Machine-learning estimates for known or invented materials.

[ML-r2SCAN meta-GGA] (011̄2) Al₄HfSc₅ surface [R3̄, no. 148]: electron work function = 3.5 eV
[ML-r2SCAN+U] CoCaP₂O₇ [P2₁/c, no. 14]: electron effective mass = 44 m0
[ML-r2SCAN meta-GGA] interface between Pt₅Ga₃ and O-terminated diamond (110): interfacial energy = 1.4 J/m²
[ML-r2SCAN meta-GGA] melt-quenched amorphous Se₇₇Si₁₇Ge₆ (remark: a learned potential made the glass): ε_s = 6.6
[ML-r2SCAN+rVV10 with HSE06 band edges] F-43m BeSe(110) on F-43m BN(110): barrier height for holes going from the film to the substrate = 1.6 eV
[ML-r2SCAN+rVV10 with HSE06 band edges] I4/mmm Ba2SnO4(001) on Amm2 BaTiO3(100): barrier height for holes going from the film to the substrate = -0.2 eV
[ML-r2SCAN+U] V₂HfZn₃O₉ [Cm, no. 8]: effective mass (holes) = 6 m0
[ML-r2SCAN+rVV10 with HSE06 band edges] cubic TaN (100) on top of hexagonal Ca₅P₃O₁₂F (0001) (remark: this method failed a lab check): Schottky barrier height for electrons = 2.3 eV
[ML-r2SCAN meta-GGA] (112̄0) InPt₂Y surface [P6₃/mmc, no. 194]: E_surf = 1.3 J/m²
[ML-HSE06 + spin-orbit coupling] junction between ZnₓMg₁₋ₓSe (x = 0.4375) and InP, (001) orientation, at the in-plane lattice constant of ZnSe (remark: this method failed a lab check): barrier height for holes going from the first layer to the second layer = -1.0 eV
[ML-DFT (PBEsol)] Ir₆HfMg₅ [Cmmm, no. 65]: modulus of elasticity in shear = 85 GPa
[ML-r2SCAN meta-GGA] amorphous HfO₂ with an Y₃Co metal gate (remark: a learned potential made the glass): work of separation with slabs frozen at the interface geometry = 3.6 J/m²
[ML-r2SCAN meta-GGA] AlTlO₃ [R3̄, no. 148]: modulus of elasticity in shear = 65 GPa
[ML-r2SCAN meta-GGA] NiWSiO6 [Pna21]: effective mass (holes) = 5 m0
[ML-r2SCAN+rVV10] monolayer BiOBr in contact with Rh (100): unrelaxed interfacial cleavage energy = 0.8 J/m²
[ML-r2SCAN meta-GGA] (101) AuRbO surface [I4/mmm, no. 139], from the bulk band edges: ionisation energy = 2.9 eV